Learned estimates of DFT results for known or invented materials (not calculations)

When Hf_Pb in PbS in Fm-3m (optimal growth conditions for forming the defect) is calculated with ML-r²SCAN+rVV10 with HSE06 band edges (remark: further charges may be stable), the defect formation energy E^f for a mid-gap Fermi level is 0.2 eV.
When Cs3Ce2YS6 in C2/m is calculated with ML-r²SCAN+rVV10, the hole effective mass mh* is 48 m_e.
We ran ML-r2SCAN on Sc3Fe2Co in P4/mmm and found that its estimated E_gap is 0.0 eV.
When the (001) surface of LaNi2Ga3 in Cmcm is calculated with an ML model of the study of adsorption in HSE06 (starting from r²SCAN's structures), the energy of sulfur adsorption with the Heyd–Scuseria–Ernzerhof (HSE06) functional is -2.4 eV.